Estimated by a model fitted to DFT

cubic PtAl (100)/face-centered cubic nickel (100) interface by ML-estimated r2SCAN+rVV10 -> work of separation 3.93 J/m²
fcc lead (110)/rhombohedral Ca2PI (0001) interface by ML-estimated r2SCAN+rVV10 (remark: this method failed a lab check: work of separation) -> work of separation 0.22 J/m²
B2 YAg (110)/hexagonal cadmium selenide (11-20) interface by ML-estimated r2SCAN+rVV10 (remark: this method failed a lab check: work of separation) -> work of separation 1.71 J/m²
tetragonal PZT 50/50 (110) [perovskite (100)]/tetragonal tin(IV) fluoride (001) interface by ML-estimated r2SCAN+rVV10 -> work of separation 0.75 J/m²
Cmcm Hf3AlN(010) on P63/mmc Co(0001) by ML-estimated r2SCAN+rVV10 -> work of separation 4.46 J/m²
P-6m2 ZrTe(10-11) on Pnma HfSi(210) by ML-estimated r2SCAN+rVV10 -> work of separation 2.27 J/m²
face-centered cubic silver (110)/Td-TaIrTe4 (001) interface by ML-estimated r2SCAN+rVV10 -> work of separation 0.9 J/m²
Ca-terminated orthorhombic perovskite-type calcium titanate (010) with a CuPd (110) overlayer by ML-estimated r2SCAN+rVV10 (remark: this method failed a lab check: a work of adhesion's change between two substrates) -> work of separation 1.09 J/m²
orthorhombic ditungsten carbide (101)/rhombohedral diyttrium carbide (0001) interface by ML-estimated r2SCAN+rVV10 -> work of separation 3.32 J/m²
P63/mcm Zr5Si3(10-10) on Fm-3m ScSe(100) by ML-estimated r2SCAN+rVV10 -> work of separation 1.93 J/m²
bcc sodium (110)/trigonal barium zincate (01-12) interface by ML-estimated r2SCAN+rVV10 (remark: this method failed a lab check: work of separation) -> work of separation 0.76 J/m²
L10 platinum manganese (110)/fcc copper (111) interface by ML-estimated r2SCAN+rVV10 -> work of separation 3.34 J/m²
P4132 Nb3Al2C(110) on Pbcn V2C(110) by ML-estimated r2SCAN+rVV10 -> work of separation 4.92 J/m²
cubic cesium lead chloride (100)/cubic ceria (110) interface by ML-estimated r2SCAN+rVV10 -> work of separation 0.81 J/m²
hexagonal palladium monotelluride (10-10)/cubic lead titanate (100) interface by ML-estimated r2SCAN+rVV10 (remark: this method failed a lab check: work of separation) -> work of separation 0.43 J/m²
orthorhombic antiperovskite Sr3SiO (100)/rhombohedral barium titanate (11-20) interface by ML-estimated r2SCAN+rVV10 -> work of separation 0.96 J/m²
Pa-3 ZnSe2(100) on F-43m YNiBi(110) by ML-estimated r2SCAN+rVV10 -> work of separation 2.07 J/m²
orthorhombic YGe (001)/orthorhombic yttrium monosilicide (010) interface by ML-estimated r2SCAN+rVV10 -> work of separation 1.77 J/m²
P63/mmc Ru(10-11) on Im-3m Nb(110) by ML-estimated r2SCAN+rVV10 -> work of separation 5.68 J/m²
CsCl-type PrCd (110)/fcc platinum (111) interface by ML-estimated r2SCAN+rVV10 -> work of separation 4 J/m²
cubic tantalum nitride (100)/cubic TiIr3 (110) interface by ML-estimated r2SCAN+rVV10 -> work of separation 4.2 J/m²
Pm-3m SrMg(100) on I-4 ZnIn2Se4(001) by ML-estimated r2SCAN+rVV10 (remark: this method failed a lab check: work of separation) -> work of separation 2.21 J/m²
hexagonal cobalt (10-10)/cubic potassium oxide (111) interface by ML-estimated r2SCAN+rVV10 (remark: this method failed a lab check: work of separation) -> work of separation 0.7 J/m²
hexagonal magnesium diboride (10-10)/cubic MgPd (100) interface by ML-estimated r2SCAN+rVV10 -> work of separation 3.17 J/m²
L21 Co2MnAl (100)/hexagonal LaZn5 (0001) interface by ML-estimated r2SCAN+rVV10 -> work of separation 3.4 J/m²
C2/m As2Te3(001) on I-42m Ag2ZnSnS4(001) by ML-estimated r2SCAN+rVV10 -> work of separation 0.48 J/m²
TaN-terminated tantalum nitride (0001) (ε-TaN type) with an Al3Sc (111) overlayer by ML-estimated r2SCAN+rVV10 (remark: this method has passed no lab check, and failed one on pairs that react) -> work of separation 2.68 J/m²
TaN-terminated tantalum nitride (11−21) (ε-TaN type) with a CuPd (110) overlayer by ML-estimated r2SCAN+rVV10 (remark: this method has passed no lab check, and failed one on pairs that react) -> work of separation 3.1 J/m²
hcp erbium (10-11)/tetragonal scandium vanadate (101) interface by ML-estimated r2SCAN+rVV10 (remark: this method failed a lab check: work of separation) -> work of separation 2.76 J/m²
Pnma Co2Si(001) on P3121 GeO2(10-10) by ML-estimated r2SCAN+rVV10 (remark: this method failed a lab check: work of separation) -> work of separation 2.72 J/m²
C2 Ni5Ge3(100) on P-421m BaS3(100) by ML-estimated r2SCAN+rVV10 (remark: this method failed a lab check: work of separation) -> work of separation 2.01 J/m²
WC-type zirconium monotelluride (10-10)/cubic lithium chloride (100) interface by ML-estimated r2SCAN+rVV10 (remark: this method failed a lab check: work of separation) -> work of separation 0.21 J/m²